A fitted model's guesses for real and hypothetical materials (not calculations)

orthorhombic strontium aluminum gallium oxide SrAlGa₃O₇ (Cmme, no. 67) was studied in ML-DFT (r2SCAN), where its static dielectric constant equals 11.0.